Properties predicted by machine learning for real and hypothetical materials:

formula & space group & case & functional & remark & result \\
\hline
Pt$_2$STe$_3$Y$_6$ & C2/m & - & ML-r2SCAN+rVV10 & - & bulk-to-shear modulus ratio 2.0 \\
C$_2$CaO$_4$ & Pmna & lithium interstitial defect & ML-DD-RSH-CAM & further charges may be stable & E$_{CBM}$ - E(+1/0) 2.0 eV \\
Zr6Ir16Si7 & Fm-3m & - & ML-r2SCAN & - & interband contribution to ε$_2$ at 0.75 eV 36 \\
C$_{26}$H$_{24}$CuN$_6$O$_6$ & P$\bar{1}$ & - & ML-r2SCAN & - & C11 22 GPa \\
FeMoSb$_6$ & C2/m & - & ML-r2SCAN+rVV10 & - & mean atomic volume 25 Å³ per atom \\
AgCu$_8$Ga$_6$Ta$_2$Y$_5$ & I$\bar{4}$ & - & ML-r2SCAN & - & optical reflectivity R at 550 nm 53 % \\
Sr2CeZn3In2Sb4Ir & P-4m2 & - & ML-r2SCAN & - & solar absorptance α$_s$ (opaque) 51 % \\
WO$_2$(100)–Nb(110) interface & - & - & ML-r2SCAN+rVV10 & this method failed a lab check & interfacial work of adhesion (bounded above by 2γ of the metal) 2.9 J/m2 \\
PtWO4 & Pnma & - & ML-HSE06 & - & sub-bandgap reflectance 0.13 \\
CuF$_8$Mg & C2/c & - & ML-r2SCAN & - & maximum on-site magnetic moment 0.6 μB \\
Cu4Ge4AsP3S4 & P-1 & at 300 K & ML-r2SCAN & - & percentage of κ$_{lat}$ carried by phonon coherences 2 \\
MgCo2H3 & Cmce & - & ML-r2SCAN & - & C44 70 GPa \\